Surrogate-model predictions

Within ML-predicted r2SCAN+rVV10, P63/mmc Tc(0001) on P63/mmc Be(10-11) is found to have a work of separation of 4.52 J/m².
CoB(001) [Pnma] grown on HfTe<sub>5</sub>(010) [Cmcm] was studied in ML-predicted r2SCAN+rVV10, where its work of separation equals 1.12 J/m².
Within ML-predicted r2SCAN+rVV10, HgPo(100) [Fm-3m] grown on Cu<sub>2</sub>ZnGeSe<sub>4</sub>(001) [I-42m] (remark: this method failed a lab check: work of separation) is found to have a work of separation of 0.6 J/m².
Pm-3m MgPd(110) on P63/mmc Ti2GaN(10-10) was studied in ML-predicted r2SCAN+rVV10, where its work of separation equals 1.75 J/m².